{"formula": "Na3Pd2AuSe4", "sg": "Cm", "xc": "ML-r²SCAN", "estimated band gap Eg [eV]": 0.3}
{"formula": "junction between β-Al1.25In0.25Ga0.5O3 and β-Al0.75Ga1.25O3, coherently strained to (001)-oriented β-Al0.5Ga1.5O3", "xc": "an ML model of a dielectric-dependent hybrid+SOC", "remark": "this method failed a lab check", "conduction band discontinuity ΔEc (positive if higher in the second layer) [eV]": 0.0}
{"formula": "W7TaTe16", "sg": "Pm", "xc": "ML-HSE06", "estimated band gap Eg [eV]": 0.0}
{"formula": "Ni3CdO4", "sg": "Pmn21", "xc": "ML-r²SCAN", "average linear thermal expansivity at room temperature [×10⁻⁶ K⁻¹]": 5}